# A fitted model's guesses for known or invented materials (not simulated directly)

[ML-r²SCAN] CaYCo2C2(210) slab (P-4m2, No. 115): surface energy per unit area = 1.7 J m-2
[ML-r²SCAN] Al5Sn3BO15(0001) slab (R3m, No. 160): surface energy per unit area = 1.3 J m-2
[ML-r²SCAN] Cr8O21(01-1) slab (P-1, No. 2): surface energy per unit area = 0.2 J m-2
[ML-r²SCAN] CaS2(511) slab (Pa-3, No. 205): surface energy per unit area = 0.5 J m-2
[ML-r²SCAN] Ba3Ru2TaO9(10-10) slab (P6_3/mmc, No. 194): surface energy per unit area = 1.2 J m-2
[ML-GGA-PBEsol] HfZrFe2Ir2Al2(113) slab (P-4m2, No. 115): surface energy per unit area = 2.7 J m-2
[ML-r2SCAN+rVV10] As6O5Se(010) slab (C2/m, No. 12): surface energy per unit area = 0.2 J m-2
[ML-r²SCAN] BaSrRhTaO6(100) slab (F-43m, No. 216): surface energy per unit area = 1.4 J m-2